{"compound": "K(110) on V-ended SrVO3(001) (cubic perovskite structure)", "method": "ML-r2SCAN+rVV10", "remark": "this method failed a lab check", "interfacial cleavage energy [J m⁻²]": 1.30}
{"compound": "K2O", "space_group": "Pnma", "system": "(100) slab, from the bulk band edges", "method": "ML-r²SCAN", "ionization energy [eV]": 1.83}